Machine-learning estimates (not calculations).

Task: estimate the ML-r²SCAN result for ordered Zr$_{5}$TiSb$_{1.5}$As$_{0.5}$Rh in No. 129.
Answer: ω$_{p}$ 2.60 eV

Task: estimate the ML-r²SCAN result for Pd$_{4}$Cu$_{3}$Sn$_{2}$ in No. 12.
Answer: ω$_{p}$ 6.52 eV

Q: What does ML-r²SCAN give for Ca$_{3}$Ag$_{2}$In$_{3}$ in No. 42?
A: The ω$_{p}$ is 4.10 eV.

Task: estimate the ML-r²SCAN result for Ca2NiAu3Sn4 in P-4m2.
Answer: ω$_{p}$ 5.09 eV

Task: estimate the ML-r²SCAN result for orthorhombic TbPdSi₂ in #71.
Answer: ω$_{p}$ 3.46 eV

Q: What does ML-r²SCAN give for Sr$_{2}$CdRuO$_{6}$ in No. 12?
A: The ω$_{p}$ is 1.15 eV.

Task: estimate the ML-r²SCAN result for Ca$_{2}$LaAl$_{6}$ in No. 191.
Answer: ω$_{p}$ 3.93 eV

Q: What does ML-r2SCAN, from the Fermi surface give for Mo$_{2}$P$_{8}$Pd$_{5}$Au$_{5}$ in No. 157?
A: The directionally averaged Drude plasma energy is 2.86 eV.

Q: What does ML-r²SCAN give for Ca$_{5}$IrPd$_{2}$ in No. 115?
A: The ω$_{p}$ is 2.71 eV.

Q: What does ML-r2SCAN+rVV10 give for Y$_{5}$Mn$_{12}$In$_{5}$O$_{6}$ in No. 25?
A: The ω$_{p}$ is 1.57 eV.

Task: estimate the ML-r²SCAN result for Ca2Mg2In8PtRh6 in Pm.
Answer: ω$_{p}$ 3.81 eV

Task: estimate the ML-r²SCAN result for Mg$_{4}$CuNi$_{6}$Pt$_{4}$Rh in No. 105.
Answer: ω$_{p}$ 4.49 eV

Q: What does ML-r2SCAN+rVV10 give for YSnSe in I4/mmm?
A: The ω$_{p}$ is 5.14 eV.

Q: What does ML-r²SCAN give for Zr$_{20}$Sn$_{3}$B$_{6}$ in No. 225?
A: The ω$_{p}$ is 1.68 eV.

Q: What does ML-r²SCAN give for LaNi$_{2}$Ga$_{5}$ in No. 71?
A: The ω$_{p}$ is 4.95 eV.

Task: estimate the ML-r2SCAN+rVV10 result for LaYGeSe in R3m.
Answer: ω$_{p}$ 1.49 eV

Q: What does ML-r²SCAN give for Ca$_{4}$Mg in No. 87?
A: The ω$_{p}$ is 4.14 eV.

Task: estimate the ML-r²SCAN result for Pt$_{3}$Zn$_{2}$Al in No. 164.
Answer: ω$_{p}$ 7.56 eV

Task: estimate the ML-r²SCAN result for NbCo9Bi2 in P4/mmm.
Answer: ω$_{p}$ 2.91 eV

Q: What does ML-r²SCAN give for CoPdIr2 in R-3m?
A: The ω$_{p}$ is 6.51 eV.

Task: estimate the ML-r²SCAN result for Ba$_{5}$Ir$_{2}$Ga$_{5}$ in No. 12.
Answer: ω$_{p}$ 2.43 eV

Task: estimate the ML-r²SCAN result for Pd$_{2}$Ag$_{5}$Au$_{2}$ in No. 2.
Answer: ω$_{p}$ 6.47 eV

Task: estimate the ML-r2SCAN, from the Fermi surface result for Ni2Ge in P63/mmc.
Answer: directionally averaged Drude plasma energy 5.30 eV

Q: What does ML-r²SCAN give for Ba$_{2}$Mg$_{6}$Zn$_{4}$GaBiPd$_{2}$ in No. 129?
A: The ω$_{p}$ is 4.02 eV.

Task: estimate the ML-r²SCAN result for VN in P63/mmc.
Answer: ω$_{p}$ 2.57 eV

Q: What does ML-r²SCAN give for La2CoCu2 in Cmcm?
A: The ω$_{p}$ is 2.64 eV.

Task: estimate the ML-r²SCAN result for Ba$_{3}$Ca$_{2}$Cu$_{4}$ in No. 12.
Answer: ω$_{p}$ 2.52 eV

Task: estimate the ML-r²SCAN result for BaYPd$_{2}$As$_{2}$ in No. 164.
Answer: ω$_{p}$ 3.63 eV

Q: What does ML-r2SCAN+rVV10 give for Y$_{6}$C$_{3}$N$_{2}$ in No. 74?
A: The ω$_{p}$ is 0.84 eV.

Q: What does ML-r²SCAN give for SrCaAu2As2 in Pmma?
A: The ω$_{p}$ is 1.21 eV.

Q: What does ML-r²SCAN give for PtCuZn$_{3}$Sn$_{2}$ in No. 194?
A: The ω$_{p}$ is 5.68 eV.

Q: What does ML-r²SCAN give for La$_{2}$Ag$_{3}$In$_{5}$ in No. 36?
A: The ω$_{p}$ is 2.77 eV.